| Compound | Space group | Theory | Absorption of a small sphere in water (400 to 700 nm) [μm²/μm³] |
|---|---|---|---|
| Ta2CrRe | Fm-3m | ML-DFT-r2SCAN | 8.9 |
| Pt5Zn4Al | P4/mmm | ML-DFT-r2SCAN | 21 |
| La2GaPd3Rh9 | Cmcm | ML-DFT-r2SCAN | 13 |
| LaB2Al3 | P6/mmm | ML-DFT-r2SCAN | 13 |
| Bi1 Sc2 Zr1 | Imm2, #44 | ML-DFT-r2SCAN | 14 |
| Cu1 In1 Pd4 | C2/m, #12 | ML-DFT-r2SCAN | 22 |
| B4 Cr1 Ni1 | Immm, #71 | ML-DFT-r2SCAN | 14 |
| Cr13Ru16 | I-43m | ML-DFT-r2SCAN | 8.1 |
| Co2 Fe1 Pt7 Rh1 | Pmm2, #25 | ML-DFT-r2SCAN | 11 |
| AlZr2CaN | P4/mmm | ML-DFT-r2SCAN | 13 |
| Ga2 Hf1 Ni7 | I4/mmm, #139 | ML-DFT-r2SCAN | 14 |
| Ir2InB2 | I4/mmm | ML-DFT-r2SCAN | 10 |
| Au2 Hf2 Ru3 Zr2 | C2/m, #12 | ML-DFT-r2SCAN | 11 |
| B3 Ca1 O6 Sr4 | Im$\bar{3}$m, #229 | ML-DFT-r2SCAN | 10 |
| Ag1 Ga5 Ni1 | P4/mmm, #123 | ML-DFT-r2SCAN | 8.8 |
| KAg4As2 | R-3m | ML-DFT-r2SCAN | 13 |
| Al2 Ca1 Ga1 | R$\bar{3}$m, #166 | ML-DFT-r2SCAN | 11 |
| Ba9 Co2 Ge14 Pd6 | I4/mcm, #140 | ML-DFT-r2SCAN | 17 |
| La1 N3 Ru1 Sb1 Ti5 | Pmn2$_1$, #31 | ML-DFT-r2SCAN | 15 |
| Al1 Ir2 Mg1 Y2 | Ibam, #72 | ML-DFT-r2SCAN | 17 |
| Ce4CuGe | C2/c | ML-DFT-r2SCAN | 17 |
| Ag4 Hf2 Zn3 | Fmmm, #69 | ML-DFT-r2SCAN | 19 |
| LaRh2Ni3 | Cmmm | ML-DFT-r2SCAN | 14 |
| Ag1 Rh1 Si1 Y1 | Cmcm, #63 | ML-DFT-r2SCAN | 23 |
| La1 Rh1 Si2 Zn2 | Imma, #74 | ML-DFT-r2SCAN | 14 |
| In1 N2 Zr1 | P4/mmm, #123 | ML-DFT-r2SCAN | 14 |
| In2 La7 Rh2 | Imm2, #44 | ML-DFT-r2SCAN | 18 |
| La4Y4Si5Sn5Au4 | Fm-3 | ML-DFT-r2SCAN | 14 |
| In2 Sc3 Si1 | Cmmm, #65 | ML-DFT-r2SCAN | 15 |
| Ca3 Pt1 Zn8 | R$\bar{3}$m, #166 | ML-DFT-r2SCAN | 22 |
| Ba1 Ir1 Zn6 | P4/mmm, #123 | ML-DFT-r2SCAN | 21 |
| N5 Ti4 Y1 | P2$_1$/m, #11 | ML-DFT-r2SCAN | 31 |